Values estimated by a neural network for known or invented materials (not calculations).

Task: estimate the ML-r2SCAN meta-GGA result for K-doped Ni at 600 K.
Answer: grain-boundary segregation free energy ΔG_seg -2.0 eV

Q: What does ML-r2SCAN meta-GGA give for yttrium in hexagonal close-packed cobalt at 600 K?
A: The grain-boundary segregation free energy ΔG_seg is -1.4 eV.

Q: What does ML-r2SCAN meta-GGA give for H-doped Al at 450 K?
A: The grain-boundary segregation free energy ΔG_seg is -0.2 eV.

Q: What does ML-r2SCAN meta-GGA give for Ru-doped Ni at 450 K?
A: The grain-boundary segregation free energy ΔG_seg is -0.2 eV.

Task: estimate the ML-r2SCAN meta-GGA result for Ni-doped Rh at 750 K.
Answer: grain-boundary segregation free energy ΔG_seg -0.2 eV

Task: estimate the ML-r2SCAN meta-GGA result for Sb in Mo at 750 K.
Answer: grain-boundary segregation free energy ΔG_seg -1.1 eV

Q: What does ML-r2SCAN meta-GGA give for Ga-doped Cu at 700 K?
A: The grain-boundary segregation free energy ΔG_seg is -0.2 eV.

Task: estimate the ML-r2SCAN meta-GGA result for Na in Mo at 900 K.
Answer: grain-boundary segregation free energy ΔG_seg -1.1 eV